Estimated by a model fitted to DFT

GeO2 in P3121, vanadium migration by the interstitial mechanism, α-quartz, charge +3 | ML-predicted r²SCAN | migration barrier: 0.87 eV
LaAlO3, Ta atom at an interstitial site in charge state +5, rhombohedral | ML-r2SCAN | migration barrier: 3.44 eV
θ-Al2O3, F on O's site next to Sn on Al's site | ML-predicted HSE06 | E_B (neutral): 3.09 eV
monoclinic Ga2O3, complex of calcium at a gallium site and silicon substituting for gallium | ML-predicted HSE06 | energy lowering upon pairing, Ca_Ga(0) + Si_Ga(+1) → Ca_Ga–Si_Ga(+1): 0.33 eV